Surrogate-model predictions

4H-silicon carbide, defect pair of the vanadium interstitial and the Si vacancy; ML-HSE06 hybrid DFT (remark: shallow levels aren't counted); transition level above valence band (-1/-2) 2.8 eV
monoclinic HfO2, extra F atom between lattice sites paired with P occupying one Hf site at nearest-neighbour distance; ML-HSE06; neutral-state association energy 3.86 eV
α-Al2O3 [R-3c], single Te atom replacing O and Hf on the Al sublattice side by side; ML-HSE06; binding energy (positive if they attract) (Hf_Al(+1) + Te_O(+2) → Hf_Al–Te_O(+3)) -0.25 eV
zinc-blende GaAs, Mn in interstitial configuration carrying total charge 0; ML-HSE06; rate-limiting migration barrier 0.41 eV
germanium, interstitial Si atoms in the +2 charge state; estimated r2SCAN; migration energy 1.04 eV
hexagonal BN, interstitial Fe as a nearest neighbour of Na on the B sublattice; estimated HSE06 (remark: shallow levels aren't counted); transition level above valence band (-1/-2) 5.39 eV
hexagonal La2O3 [P-3m1], Y on the La sublattice and Fe at an interstitial site side by side; surrogate HSE06; binding energy for E_F pinned at mid-gap 0.21 eV
alpha-quartz GeO2, Be on Ge's site next to N on O's site; ML-predicted HSE06 (remark: shallow levels aren't counted); transition level above valence band (+2/+1) 1.49 eV
baddeleyite (ZrO2), nearest-neighbor pair of a chlorine interstitial and barium in place of one zirconium atom; ML-predicted HSE06; binding energy in the neutral charge state 1.74 eV
wurtzite GaN, Si-on-Ga substitution and substitutional Mo on the Ga site on neighbouring sites; surrogate HSE06; pair binding energy at total charge 0 0.17 eV
quartz (SiO2) [P3221], nearest-neighbour pair of one Te atom in place of a host O atom and an interstitial Li atom; ML-predicted HSE06; E_B (neutral) 1.53 eV
zinc-blende GaP, Sc on Ga's site next to Ti on Ga's site; surrogate HSE06 (remark: shallow levels aren't counted); thermodynamic charge transition level (0/-1) from the valence band 1.92 eV
wurtzite AlN [P63mc], single H interstitial next to an interstitial N atom; ML-HSE06; complex binding energy with E_F at the valence band's top -0.83 eV
bixbyite In2O3, complex of rhenium in place of one indium atom and sulfur replacing an oxygen atom; ML-estimated HSE06; association energy for Re_In(+4) + S_O(0) → Re_In–S_O(+4) -0.01 eV
wurtzite BeO [P63mc], nearest-neighbor pair of interstitial O and C at an O site; ML-predicted HSE06 (remark: shallow levels aren't counted); depth of the 0/-1 level below the CBM 4.81 eV
Si2N2O [Cmc21], C_O-Sc_Si pair; ML-predicted HSE06; pair binding energy for a Fermi level at the valence band's top 3.01 eV